Surrogate-model predictions

crystal, theory, remark, work of separation [J m-2]
film of Mo(110) on calcite-structured MgCO3(10−14), ML-estimated r2SCAN+rVV10, this method failed a lab check: a work of adhesion's change between two substrates, 0.7
orthorhombic TiSi(110)/cubic Bi12SiO20(110) interface, ML-estimated r2SCAN+rVV10, this method failed a lab check: work of separation, 1.8
cubic HfIr3(100)/orthorhombic Sr2Si(001) interface, ML-estimated r2SCAN+rVV10, this method failed a lab check: work of separation, 3.3
film of TiN(001) on α-MoB-structured MoB(110), ML-estimated r2SCAN+rVV10, "this method has passed no lab check, and failed one on pairs that react", 1.9
cubic KCl(100)/tetragonal CaHBr(001) interface, ML-estimated r2SCAN+rVV10, -, 0.1
hexagonal Pt2Si3(10-10)/cubic AlAs(100) interface, ML-estimated r2SCAN+rVV10, this method failed a lab check: work of separation, 1.3
film of Pt(001) on rock salt-structured VC(110), ML-estimated r2SCAN+rVV10, "this method has passed no lab check, and failed one on pairs that react", 4.7
tetragonal La2BiO2(103)/monoclinic ZrTe3(001) interface, ML-estimated r2SCAN+rVV10, -, 0.8